# ML estimates for known or invented materials (not calculations)

Calculations on AlGaSb2(110) covered by TiZn3 with ML-r²SCAN yield an interfacial energy γ of 0.74 J m⁻².

With ML-r²SCAN, we obtain for Ti3Ir on InGaP2(001) an interfacial energy γ of -0.41 J m⁻².